Estimated by a model fitted to DFT

estimated r2SCAN+rVV10 gives a Pm3̄m Ni₃Ge(111)/I4̄ Ni₃P(110) stack a work of separation of 3.2 J/m².